Machine-learning estimates, not calculations

According to surrogate r2SCAN+rVV10, CuSe<sub>2</sub>(101) on top of LiF(100) (remark: this method failed a lab check: work of separation) has a W<sub>sep</sub> of 0.24 J/m2. According to surrogate r2SCAN+rVV10, I-42d SiO2(110) on P2/c ScNbO4(010) has a W<sub>sep</sub> of 2.57 J/m2. According to surrogate r2SCAN+rVV10, Fd-3m Ti2C(100) on Fm-3m TaC(100) has a W<sub>sep</sub> of 4.6 J/m2. At the surrogate r2SCAN+rVV10 level, Ca(111) on top of BaZnOS(110) (remark: this method failed a lab check: work of separation) shows a W<sub>sep</sub> of 1.94 J/m2.